formula, symmetry, theory, remark, result
rhombohedral LiTmS2, R-3m, ML-HSE, 4f levels left out, predicted Eg (with SOC) 2.90 eV
rhombohedral Rh2FeTaO6, R3, ML-r2SCAN+U, -, vibrational Helmholtz energy A_vib at 298 K 41 meV/atom
orthorhombic In4Al2S9, Cmc2_1, ML-r2SCAN+rVV10 and r2SCAN, -, highest infrared intensity among the vibrational modes 925 km/mol
monoclinic C5H5ClCuN3O2, P2_1/c, ML-r2SCAN+rVV10, -, atomisation energy per atom 4.69 eV/atom
monoclinic TiPd8Cu2, C2/m, ML-r²SCAN, -, ρ × λ (worst axis) 21.9 ×10⁻¹⁶ Ω m²
tetragonal Ba2MgNi3Ga4, P-4m2, ML-r²SCAN, "probably metallic, and in good metals electrons carry most of the heat", glass limit of κ_lat 0.524 W m⁻¹ K⁻¹
monoclinic K2RuCl8, C2/m, ML-r²SCAN, -, energy of the next same-spin conduction band above the lowest conduction band 0.07 eV
Nb12Sn2Ge3Sb2C6Se8, P-6m2, ML-r²SCAN, -, bare Drude plasma energy 3.13 eV
orthorhombic CaMgPdAl2, Imm2, ML-r²SCAN, -, spectral width of the indefinite-permittivity range 0.000 eV
orthorhombic HfSn2, Cmcm, ML-r²SCAN, -, small-sphere absorption in water over the 400–700 nm range 10.2 μm²/μm³
orthorhombic MgSnSb2, Pna2_1, ML-r²SCAN, -, electron-polaron binding energy Eb 2 meV
orthorhombic SrAl2Ga3Pt3, Pnma, ML-r²SCAN, -, SOC-corrected cohesive energy 4.50 eV/atom
orthorhombic Mn2Cr2Rh5Hg3, Cmme, ML-r²SCAN, -, maximum magnetic moment on an individual atom 3.9 Bohr magnetons
rhombohedral NiSnCr2O6, R3, ML-r2SCAN+U and HSE06, -, highest infrared intensity among the vibrational modes 2371 km/mol
Ti2CuBi, I4/mmm, ML-r²SCAN, -, Fermi-level spin polarization magnitude 0.4 %
orthorhombic Yb8Fe3Cu, C222, ML-r²SCAN, -, ρ × λ (worst axis) 51 ×10⁻¹⁶ Ω m²